Estimated by a model fitted to DFT

ML-predicted r2SCAN+rVV10 gives an Y$_{2}$C$_{3}$(100) [I$\bar{4}$3d]/PbS(100) [Fm$\bar{3}$m] stack (remark: this method failed a lab check: work of separation) an interfacial work of separation of 1.7 J/m^2.
ML-predicted r2SCAN+rVV10 gives a TaS$_{2}$(0001) [P6$_{3}$/mmc]/MoSi$_{2}$(101) [I4/mmm] stack an interfacial work of separation of 1.3 J/m^2.
ML-predicted r2SCAN+rVV10 predicts that a TiRu(100) [Pm$\bar{3}$m]/W$_{2}$C(111) [Pbcn] stack has an interfacial work of separation of 4.8 J/m^2.
ML-predicted r2SCAN+rVV10 gives a Fe$_{4}$N(111) [Pm$\bar{3}$m]/NaScO$_{2}$(0001) [R$\bar{3}$m] stack (remark: this method failed a lab check: work of separation) an interfacial work of separation of 0.6 J/m^2.
ML-predicted r2SCAN+rVV10 predicts that a PdSi(011) [Pnma]/Mo(110) [Im$\bar{3}$m] stack has an interfacial work of separation of 3.8 J/m^2.
ML-predicted r2SCAN+rVV10 predicts that a TiB(210) [Pnma]/TaO$_{2}$(110) [P4$_{2}$/mnm] stack has an interfacial work of separation of 2.3 J/m^2.
ML-predicted r2SCAN+rVV10 gives a BN(110) [F$\bar{4}$3m]/Sr$_{2}$ZnN$_{2}$(110) [I4/mmm] stack an interfacial work of separation of 0.7 J/m^2.
ML-predicted r2SCAN+rVV10 predicts that the Pt(111)/W$_{2}$C(111) interface (remark: this method has passed no lab check, and failed one on pairs that react) has an interfacial work of separation of 4.3 J/m^2.
ML-predicted r2SCAN+rVV10 gives the Ce(001)/B-ended MgB$_{2}$(0001) interface (remark: this method has passed no lab check, and failed one on pairs that react) an interfacial work of separation of 5.1 J/m^2.
ML-predicted r2SCAN+rVV10 gives a Nb$_{5}$Si$_{3}$(110) [I4/mcm]/BaAg$_{5}$(0001) [P6/mmm] stack an interfacial work of separation of 2.5 J/m^2.
ML-predicted r2SCAN+rVV10 predicts that a LiO(0001) [P6$_{3}$/mmc]/CuGaSe$_{2}$(101) [I$\bar{4}$2d] stack has an interfacial work of separation of 0.6 J/m^2.
ML-predicted r2SCAN+rVV10 predicts that a ThP(100) [Fm$\bar{3}$m]/MoO$_{2}$(010) [P2$_{1}$/c] stack has an interfacial work of separation of 1.8 J/m^2.
ML-predicted r2SCAN+rVV10 predicts that a SiC$_{2}$N$_{4}$(100) [Pn$\bar{3}$m]/CaSe(100) [Fm$\bar{3}$m] stack has an interfacial work of separation of 0.8 J/m^2.
ML-predicted r2SCAN+rVV10 predicts that P6222 TaGe2(10-11) on P4/mbm YB4(100) has an interfacial work of separation of 2.3 J/m^2.
ML-predicted r2SCAN+rVV10 gives a BP(110) [F$\bar{4}$3m]/Ag$_{3}$PS$_{4}$(100) [Pmn2$_{1}$] stack an interfacial work of separation of 0.7 J/m^2.
ML-predicted r2SCAN+rVV10 predicts that a V$_{5}$Si$_{3}$(101) [I4/mcm]/CaTi$_{2}$O$_{4}$(010) [Cmcm] stack has an interfacial work of separation of 2.4 J/m^2.
ML-predicted r2SCAN+rVV10 gives a SrMg$_{2}$N$_{2}$(0001) [P$\bar{3}$m1]/BaBiO$_{3}$(001) [C2/m] stack an interfacial work of separation of 1.3 J/m^2.
ML-predicted r2SCAN+rVV10 gives an Al(110) [Fm$\bar{3}$m]/Nb$_{5}$Se$_{4}$(110) [I4/m] stack an interfacial work of separation of 1.2 J/m^2.
ML-predicted r2SCAN+rVV10 predicts that a HfMo$_{2}$(110) [Fd$\bar{3}$m]/TaN(100) [Fm$\bar{3}$m] stack has an interfacial work of separation of 3.6 J/m^2.
ML-predicted r2SCAN+rVV10 predicts that a Hf$_{5}$Te$_{4}$(110) [I4/m]/Zr$_{2}$Se(100) [Pnnm] stack has an interfacial work of separation of 1.2 J/m^2.
ML-predicted r2SCAN+rVV10 predicts that a Mg$_{2}$PN$_{3}$(100) [Cmc2$_{1}$]/CdCN$_{2}$(01$\bar{1}$2) [R$\bar{3}$m] stack has an interfacial work of separation of 1.2 J/m^2.
ML-predicted r2SCAN+rVV10 predicts that a V$_{2}$B$_{3}$(010) [Cmcm]/Si(100) [Fd$\bar{3}$m] stack (remark: this method failed a lab check: work of separation) has an interfacial work of separation of 3.7 J/m^2.
ML-predicted r2SCAN+rVV10 predicts that R-3m TlBiS2(10-14) on Fm-3m GeTe(110) has an interfacial work of separation of 0.5 J/m^2.
ML-predicted r2SCAN+rVV10 gives a BaS$_{3}$(101) [P$\bar{4}$2$_{1}$m]/La$_{3}$TaO$_{7}$(110) [Cmcm] stack an interfacial work of separation of 1.3 J/m^2.